A fitted model's guesses for materials that may not exist (not simulated directly)

monoclinic Mn₃Pt₄Zn₂ in C2/m, #12
functional: ML-r2SCAN meta-GGA
spin polarisation of current: 28 %